Surrogate-model predictions

Calculations on orthorhombic CuSe2(101) on top of tetragonal Cu2CdSnTe4(001) with ML-estimated r2SCAN+rVV10 (remark: this method failed a lab check: work of separation) yield a separation work of 0.55 J/m².
Calculations on orthorhombic CrB4(101) on top of orthorhombic SiS2(010) with ML-estimated r2SCAN+rVV10 (remark: this method failed a lab check: work of separation) yield a separation work of 0.66 J/m².
With ML-estimated r2SCAN+rVV10, we obtain for cubic Co2FeAl(111) on top of cubic NaBr(100) (remark: this method failed a lab check: work of separation) a separation work of 0.61 J/m².
With ML-estimated r2SCAN+rVV10, we obtain for Fm-3m ThP(100) on Cmcm HfSi2(001) a separation work of 1.59 J/m².
With ML-estimated r2SCAN+rVV10, we obtain for cubic Ni3Si(111) on top of cubic ZnTe(111)B (remark: this method failed a lab check: work of separation) a separation work of 1.28 J/m².
With ML-estimated r2SCAN+rVV10, we obtain for Pd(001) on TiN(110) (rock salt structure) (remark: this method has passed no lab check, and failed one on pairs that react) an ideal work of separation (W_sep) of 3.48 J/m².
With ML-estimated r2SCAN+rVV10, we obtain for Ca(111)/Ni2Si(210) (remark: this method has passed no lab check, and failed one on pairs that react) an ideal work of separation (W_sep) of 2.41 J/m².
Calculations on La(111)/TaC(001) with ML-estimated r2SCAN+rVV10 (remark: this method has passed no lab check, and failed one on pairs that react) yield an ideal work of separation (W_sep) of 2.52 J/m².